Within ML-r2SCAN shifted to the HSE06 gap with spin–orbit coupling, rubidium tantalum ruthenium oxide (Rb2TaRuO6) (space group Fm-3m, cubic) is found to have a direct-transition absorption coefficient α(589 nm) of 4.8 per μm.

Within ML-r2SCAN shifted to the HSE06 gap, barium calcium oxide (BaCa2O3) (space group P-1, triclinic) is found to have a direct-transition absorption coefficient α(589 nm) of 0.0 per μm.

Within ML-r2SCAN+rVV10 shifted to the HSE06 gap, Sr7H10IO6Cs (space group P-1, triclinic) is found to have a direct-transition absorption coefficient α(589 nm) of 0.0 per μm.

tin bismuth molybdenum oxide (Sn2Bi2Mo4O19) (space group I4mm, tetragonal) was studied in ML-r2SCAN+U shifted to the HSE06 gap, where its direct-transition absorption coefficient α(589 nm) equals 0.0 per μm.

CsBe2(BO3)F2 (space group P-1, triclinic) was studied in ML-r2SCAN shifted to the HSE06 gap, where its direct-transition absorption coefficient α(589 nm) equals 0.0 per μm.

Within ML-r2SCAN+U shifted to the HSE06 gap, Sc3Ti2Cr5O20 (space group C2221) is found to have a direct-transition absorption coefficient α(589 nm) of 4.4 per μm.

Within ML-r2SCAN shifted to the HSE06 gap, Li2SiP4O13 (space group Immm, orthorhombic) is found to have a direct-transition absorption coefficient α(589 nm) of 0.0 per μm.

Within ML-r2SCAN shifted to the HSE06 gap, yttrium aluminum sulfide (Y3Al5S12) (space group Ia-3d, cubic) is found to have a direct-transition absorption coefficient α(589 nm) of 0.0 per μm.